Machine-learned estimates follow: all values approximate what the named method would give, and none is a calculation or measurement. Some random noise has been added.

The attachment energy (one extra neutral interstitial joining a neutral cluster, positive if bound) obtained with surrogate HSE06 for α-germanium containing an interstitial nitrogen atom attached to the vacancy-centred B2V cluster is 3.47 eV.
The surrogate r2SCAN value of the minimum segregation energy (interface minus semiconductor interior, at the most favourable site) for an extra boron atom between lattice sites at the interface that Ge(111) forms with Hf2Ga3 (remark: an idealized interface) is -3.08 eV.
Question: For the Na_i defect at the boundary between Ge(111) and a film of Os (hcp) (remark: an idealized interface), what is the best-site segregation energy (interface minus semiconductor interior) in surrogate r2SCAN? Answer: about -1.1 eV.
Entry for Pt(001) on O-terminated PdCoO2(0001) (delafossite type) with 4.9e14 sulfur atoms per square centimetre trapped beneath the film (remark: not checked against measurements): surrogate r2SCAN film-substrate work of separation (including relaxation, with the impurity remaining on the surface where it is more stable) = about 0.1 J m-2.
